Values estimated by a neural network (not calculations)

formula	symmetry	case	functional	remark	result
Ca₂Pd₄Ga₃	#64	-	ML-r2SCAN	-	bulk modulus K 99 GPa
SnMgZn₁₀	#47	-	ML-r2SCAN	-	ħω_p 6.88 eV
Zr₂Sc₃Co₄	#62	(121) facet	ML-r2SCAN	-	work function 3.57 eV
Ge(110) covered by ZrGa	-	-	ML-r²SCAN with HSE06 band edges	this method failed a lab check	barrier height ΦBn 0.50 eV
Al3Te5	Pnnm	(211) surface	ML-r2SCAN	-	IP 5.30 eV
CsAc(CO₃)₂	#15	-	ML-r²SCANh	-	static dielectric constant κ 8.0
c-BN(001) covered by PdGe	-	-	ML-r2SCAN	-	interface energy 4.84 J/m²
TiPt5Sb	P4/mmm	(001) surface	ML-r2SCAN	-	r²SCAN ΔE_ads(O) 1.79 eV
Mn₂RhSbO₆	#166	-	ML-HSE06	-	estimated energy gap 2.56 eV
BaGeSe₂	#15	-	ML-r²SCAN+rVV10	without LO-TO splitting	highest optical phonon frequency at Γ 218 cm⁻¹
NpSn₃IrRu₂Pt₂	#38	(124) facet	ML-r2SCAN	-	E_surf 1.40 J/m²
CuAl₂(211) [I4/mcm]/Ba₂CaWO₆(110) [I4/m] Schottky contact	-	-	ML-r²SCAN+rVV10 with HSE06 band edges	this method failed a lab check	barrier height ΦBn 0.37 eV
Al₀.₅Ga₀.₅As/GaP₀.₃₇₅Sb₀.₆₂₅, strained to In₀.₅₆₂₅Al₀.₄₃₇₅P (001)	-	-	ML-HSE06+SOC	this method failed a lab check	ΔEc (GaP₀.₃₇₅Sb₀.₆₂₅ relative to Al₀.₅Ga₀.₅As) -0.02 eV
LiSr₂BiSe	#194	(202̄1) facet, from the bulk band edges	ML-HSE06	-	IP 3.46 eV
Co₅Te₄Au	#83	(110) facet	ML-r2SCAN	-	work function 4.47 eV
Sc₂NiTe	#194	(101̄0) facet	ML-r²SCAN+rVV10	-	work function 3.83 eV
O-terminated diamond(111) covered by LaB₆	-	-	ML-r2SCAN	-	interface energy -6.31 J/m²
LuBiO₃	#161	-	ML-r2SCAN	-	static dielectric constant κ 26.5
W(V) alloy at 550 K	-	-	ML-r2SCAN	-	grain boundary segregation free energy -0.19 eV
Ta₅Si₂N₄Pt₆O₂	#143	-	ML-HSE06	-	estimated energy gap 0.00 eV
HfPt₂Ge	#225	(100) facet	ML-r2SCAN	-	work function 4.64 eV
CdZnTe₂(110) covered by Ti₂Ga	-	-	ML-r²SCAN with HSE06 band edges	this method failed a lab check	barrier height ΦBn 0.38 eV
Zn2GeS2	Imm2	-	ML-HSEsol	-	static dielectric constant κ 9.9
KLaIn₂Ge₄Se₈O₄	#129	-	ML-r²SCAN+rVV10	-	formation energy from the elements -1.19 eV/atom